Output of a DFT surrogate for known or invented materials (not first-principles results)

ML-HSE06 run on CsFeBr3·2H2O [Pcca] finished: high-frequency dielectric constant = 2.94
ML-r²SCAN run on Ga2ZnZr2CeTeN6 [P21/m] finished: high-frequency dielectric constant = 9.5
ML-r²SCAN run on SnGeAs2S7 [Pnma] finished: high-frequency dielectric constant = 6.46
ML-r²SCAN run on Li4KCsSb2 [Pmm2] finished: high-frequency dielectric constant ε_∞ (r2SCAN) = 5.81
ML-HSE06 run on TlInCaS4 [Cmcm] finished: high-frequency dielectric constant = 5.31
ML-HSE06 run on AgTiLi3S4 [R-3] finished: high-frequency dielectric constant = 4.58
ML-HSE06 run on AgErBaTe3 [Cmcm] finished: high-frequency dielectric constant = 7.60
ML-r²SCAN and HSE06 run on Gd3(ScO3)2F3 [C2/c] finished: high-frequency dielectric constant = 3.53
ML-HSE06 run on C9H6N12Se4Zn4 [R3m] finished: high-frequency dielectric constant = 3.16
ML-r²SCAN and r²SCAN+rVV10 run on SnSr2Se2S2 [Ama2] finished: high-frequency dielectric constant = 5.25
ML-r²SCAN and r²SCAN+rVV10 run on ScSiSe3 [R-3] finished: high-frequency dielectric constant = 7.19
ML-r²SCAN run on gadolinium arsenate [I41/amd] finished: high-frequency dielectric constant = 3.42
ML-r²SCAN run on GeSiS [P2] finished: high-frequency dielectric constant = 9.1
ML-r²SCAN run on YCeLi9Cs7Se11 [P1] finished: high-frequency dielectric constant ε_∞ (r2SCAN) = 3.98
ML-r²SCAN run on ThAg2P2 [P-3m1] finished: high-frequency dielectric constant ε_∞ (r2SCAN) = 15.2
ML-r²SCAN run on MnCa3N3 [Cmcm] finished: high-frequency dielectric constant = 7.28
ML-r²SCAN+rVV10 and HSE06 run on Cu2PbF8 [C2/m] finished: high-frequency dielectric constant = 2.65
ML-r²SCAN run on Sc2LuNdO6 [Im-3] finished: high-frequency dielectric constant = 4.42
ML-HSEsol run on RbAs3O8 [P-3] finished: high-frequency dielectric constant = 2.86
ML-HSE06 run on Pr2Cd6O10 [P-1] finished: high-frequency dielectric constant = 4.62
ML-r²SCANh run on GeSeS [C2] finished: high-frequency dielectric constant = 5.57
ML-HSE06 run on Cr2SiO4 [Fddd] finished: high-frequency dielectric constant = 3.74
ML-HSE06, on the structure from r²SCANh run on LiZnBO3 [P-1] finished: high-frequency dielectric constant (HSE06) = 2.74
ML-r²SCAN and r²SCAN+rVV10 run on Ge2ClF3 [I4cm] finished: high-frequency dielectric constant = 3.42
ML-r²SCAN run on SrTe2O7 [P31] finished: high-frequency dielectric constant ε_∞ (r2SCAN) = 3.71
ML-r²SCAN and r²SCAN+rVV10 run on ordered GaSe0.5S0.5 [P3m1] finished: high-frequency dielectric constant = 6.40
ML-r²SCAN and HSE06 run on B2CuF6 [P-31m] finished: high-frequency dielectric constant = 2.02
ML-HSE06 run on HgK2PoTe4 [Pc] finished: high-frequency dielectric constant = 9.0
ML-r²SCAN run on GeTa2O7 [C2/c] finished: high-frequency dielectric constant ε_∞ (r2SCAN) = 4.63
ML-HSE06 run on BiTlI4 [P-1] finished: high-frequency dielectric constant = 6.06
ML-r²SCAN+U+rVV10 and HSE06 run on CuI2 [C2/m] finished: high-frequency dielectric constant = 6.87
ML-r²SCANh run on Ra3Mn2O8 [R-3m] finished: high-frequency dielectric constant = 3.79